Surrogate-model predictions

[ML-r²SCAN+rVV10] Al(111) on a LiCl(110) (rock salt type) substrate (remark: this method failed a lab check: a work of adhesion's change between two substrates): interfacial work of separation = 0.28 J/m2